Learned estimates of DFT results for materials that may not exist

Ca1 Sc2 Sr1 Zn12 (R3, #146)
functional: ML-r2SCAN
unscreened plasma frequency: 3.73 eV

Ca4 Ga1 Pd1 (C2/c, #15)
functional: ML-r2SCAN
unscreened plasma frequency: 2.52 eV

La2 Sb5 (P2$_1$/m, #11)
functional: ML-r2SCAN+rVV10
unscreened plasma frequency: 1.87 eV

Ti3AuSb5 (Pmmn)
functional: ML-r2SCAN
unscreened plasma frequency: 2.89 eV

Pd12Cu3Ag (P4/mmm)
functional: ML-r2SCAN
unscreened plasma frequency: 5.75 eV

Sc4FePt3 (P4/mmm)
functional: ML-r2SCAN
unscreened plasma frequency: 5.37 eV

Pd5Ga6 (Immm)
functional: ML-r2SCAN
unscreened plasma frequency: 5.14 eV

Ca4 Mg1 Ta1 (P-1, #2)
functional: ML-r2SCAN
unscreened plasma frequency: 2.04 eV